Estimates, from a fitted model

For each compound: ML-estimated optical refractive index; ML-estimated highest phonon frequency [cm⁻¹]; ML-estimated volume modulus [GPa]
Ba$_2$Ta$_{0.2}$GdSb$_{0.8}$O$_6$ = 2.0, 750, 141
CoF$_4$Pb$_2$(BrO$_2$)$_2$ = 1.9, 770, 31.9
As4Pb2WO14 = 2.0, 990, 65
K$_3$AgS$_2$O$_8$ = 1.6, 1200, 36.3
Cr$_2$HgI$_4$ (I$\bar{4}$2m) = 2.5, 230, 19.0
Sc$_2$B$_2$P$_2$O$_{11}$ = 1.8, 1300, 122
NaTi$_2$P$_3$S$_{12}$ = 2.5, 620, 20.3
CaGe$_{0.58}$Si$_{0.42}$O$_3$ = 1.8, 960, 131
Na$_2$Sr(TiS$_3$)$_2$ = 2.6, 430, 34.4
Cs$_{0.2}$K$_{0.8}$F = 1.4, 210, 30.4
K$_2$ZnSe$_2$O$_{14}$H$_{12}$ = 1.5, 2700, 22.3
Ca$_{0.35}$Sr$_{0.3168}$Zn$_{0.0132}$Ba$_{0.32}$F$_2$ = 1.5, 410, 63
Ba(ClO$_3$)$_2$ = 1.6, 1000, 26.7
K$_2$Cd$_2$Se$_3$O$_{12}$ = 1.7, 930, 34.8
Tl$_2$Co$_2$(SO$_4$)$_3$ = 1.8, 1200, 44.0
FeGaF6 = 1.5, 650, 29.5
K3Ca24Ag3Ge6N10 = 2.9, 470, 56
MgS3Ti = 3.1, 390, 68
Cs$_3$Mg$_2$GaF$_{10}$ = 1.5, 570, 36.8
YFe$_3$B$_4$O$_{12}$ = 2.0, 1300, 177
KIn(SO4)2 = 1.6, 1200, 28.0
NaCoGe$_2$O$_6$ = 1.9, 880, 102
Na$_{0.467}$K$_{0.467}$Li$_{0.066}$Nb$_{0.97}$Re$_{0.03}$O$_3$ = 2.2, 910, 124
Ca3Ga2H12O12 (Ia-3d) = 1.6, 3200, 56